Estimates for ideal, clean interfaces

MoSi2(101) (I4/mmm)/Sr2NBr(0001) (R-3m) junction by ML-estimated r²SCAN+rVV10 (remark: this method failed a lab check: work of separation) => W_sep 0.32 J m⁻²
I41/amd ScVO4(100) on F-43m BAs(111)A by ML-estimated r²SCAN+rVV10 => W_sep 1.54 J m⁻²
NbAs2(20-1) (C2/m)/NbIr(101) (P4/mmm) junction by ML-estimated r²SCAN+rVV10 => W_sep 3.15 J m⁻²
Ba2SnO4(001) (I4/mmm)/CdTe(100) (F-43m) junction by ML-estimated r²SCAN+rVV10 => W_sep 0.48 J m⁻²
Si3N4(10-10) (P63/m)/CaSO4(001) (Cmcm) junction by ML-estimated r²SCAN+rVV10 => W_sep 0.71 J m⁻²
Pnma Ni2Si(001) on Pbam Y4C5(010) by ML-estimated r²SCAN+rVV10 => W_sep 3.49 J m⁻²
TiSi2(001) (Cmcm)/K2PtS2(011) (Immm) junction by ML-estimated r²SCAN+rVV10 (remark: this method failed a lab check: work of separation) => W_sep 0.49 J m⁻²
K(110) in contact with ε-TaN-structured TaN(11−20) by ML-estimated r²SCAN+rVV10 (remark: this method has passed no lab check, and failed one on pairs that react) => W_sep 1.09 J m⁻²
TmAu(100) (Pm-3m)/Mo2N(101) (I41/amd) junction by ML-estimated r²SCAN+rVV10 => W_sep 3.61 J m⁻²
ZrCoBi(100) (F-43m)/Ba2ZrO4(001) (I4/mmm) junction by ML-estimated r²SCAN+rVV10 => W_sep 1.35 J m⁻²
FePd(101) (P4/mmm)/Pt3Si(10-1) (C2/m) junction by ML-estimated r²SCAN+rVV10 => W_sep 3.26 J m⁻²
Cu3Ge(001) (Pmmn)/Cu2SiSe3(010) (Cc) junction by ML-estimated r²SCAN+rVV10 (remark: this method failed a lab check: work of separation) => W_sep 1.07 J m⁻²
C2/m NbAs2(001) on Fm-3m CoSi2(110) by ML-estimated r²SCAN+rVV10 => W_sep 3.17 J m⁻²
ZrC(100) (Fm-3m)/ZrSi(111) (Cmcm) junction by ML-estimated r²SCAN+rVV10 => W_sep 2.33 J m⁻²
TbMg(110) (Pm-3m)/PtSi(101) (Pnma) junction by ML-estimated r²SCAN+rVV10 => W_sep 3.29 J m⁻²
BaAg2(011) (Imma)/Ca2ZnN2(001) (I4/mmm) junction by ML-estimated r²SCAN+rVV10 (remark: this method failed a lab check: work of separation) => W_sep 0.66 J m⁻²
P-421c Pd4Se(001) on P63/mmc Ti2AlN(0001) by ML-estimated r²SCAN+rVV10 => W_sep 5.21 J m⁻²
Pm-3m SrMg(100) on Pnma SrHfO3(010) by ML-estimated r²SCAN+rVV10 (remark: this method failed a lab check: work of separation) => W_sep 1.81 J m⁻²
YAg(100) (Pm-3m)/SrNbO3(010) (Pnma) junction by ML-estimated r²SCAN+rVV10 => W_sep 2.21 J m⁻²
Rh(001) in contact with HfSi2(111) by ML-estimated r²SCAN+rVV10 (remark: this method has passed no lab check, and failed one on pairs that react) => W_sep 5.12 J m⁻²
ScAlO3(001) (Pnma)/GdAlO3(100) (Pnma) junction by ML-estimated r²SCAN+rVV10 => W_sep 3.68 J m⁻²
P42/mmc PtS(101) on F-43m TiNiSn(110) by ML-estimated r²SCAN+rVV10 => W_sep 2.49 J m⁻²
Ba3As2O8(01-12) (R-3m)/RuSb2(010) (Pnnm) junction by ML-estimated r²SCAN+rVV10 => W_sep 0.52 J m⁻²
Pt(100) (Fm-3m)/Hf(0001) (P63/mmc) junction by ML-estimated r²SCAN+rVV10 => W_sep 6.99 J m⁻²
W(110) on Sc-ended ScB2(11−21) (aluminium diboride structure) by ML-estimated r²SCAN+rVV10 (remark: this method has passed no lab check, and failed one on pairs that react) => W_sep 2.86 J m⁻²
Ta2AlC(0001) (P63/mmc)/Te2O5(001) (P21) junction by ML-estimated r²SCAN+rVV10 (remark: this method failed a lab check: work of separation) => W_sep 3.52 J m⁻²
LiPb(01-12) (R-3m)/TaB2(10-11) (P6/mmm) junction by ML-estimated r²SCAN+rVV10 => W_sep 1.48 J m⁻²
Nb3Al2C(100) (P4132)/MgS(100) (Fm-3m) junction by ML-estimated r²SCAN+rVV10 (remark: this method failed a lab check: work of separation) => W_sep 1.27 J m⁻²
ZrS(001) (P4/nmm)/PdGe(011) (Pnma) junction by ML-estimated r²SCAN+rVV10 => W_sep 0.91 J m⁻²
PdCoO2(01-12) (R-3m)/KCl(110) (Fm-3m) junction by ML-estimated r²SCAN+rVV10 (remark: this method failed a lab check: work of separation) => W_sep 0.76 J m⁻²
Cr3C2(001) (Pnma)/LaMg2(111) (Fd-3m) junction by ML-estimated r²SCAN+rVV10 => W_sep 2.96 J m⁻²
V3Sb(110) (Pm-3n)/Mo2C(010) (Pbcn) junction by ML-estimated r²SCAN+rVV10 => W_sep 6.09 J m⁻²